Q: What does ML-r2SCAN+rVV10 with HSE06 band edges give for R-3 ZnPdF6(01-12) on R-3m MgAl2Se4(0001), fit 2?
A: The VBO (ZnPdF6 relative to MgAl2Se4) is -3.3 eV.

Task: estimate the ML-r2SCAN+rVV10 with HSE06 band edges result for hexagonal CdSe(10-10) on a cubic SrTiO3(100) substrate.
Answer: VBO (CdSe relative to SrTiO3) 1.8 eV

Q: What does ML-r2SCAN+rVV10 with HSE06 band edges give for F-43m GaSb(110) on R-3m KLaO2(10-14), fit 2?
A: The VBO (GaSb relative to KLaO2) is 1.9 eV.

Task: estimate the ML-r2SCAN+rVV10 with HSE06 band edges result for cubic ScPdSb(100) on a cubic Si(110) substrate.
Answer: VBO (ScPdSb relative to Si) 0.6 eV